Estimated by a model fitted to DFT

Compound & System & Functional & Result \\
\hline
α-Al2O3 & substitutional In on the Al sublattice paired with a Sn atom occupying an Al site & estimated HSE06 & reaction energy gain for In_Al(0) + Sn_Al(+1) → In_Al–Sn_Al(+1) 0.03 eV \\
β-Si3N4 & Al on Si's site next to Sn on Si's site & ML-predicted HSE06 & binding energy when E_F lies at the conduction band's bottom -0.82 eV \\